Caption: LiGe2 unit cell. ML-estimated modulus of compression: 60 gigapascals.
Caption: rhombohedral PdBeO2 [R-3m] unit cell. ML-estimated modulus of compression: 231 gigapascals.
Caption: B50Sb2 unit cell. ML-estimated modulus of compression: 164 gigapascals.
Caption: Ho11Ga10 unit cell. ML-estimated modulus of compression: 50.1 gigapascals.
Caption: AlSiMo unit cell. ML-estimated modulus of compression: 165 gigapascals.
Caption: PbBr2O6 unit cell. ML-estimated modulus of compression: 23.6 gigapascals.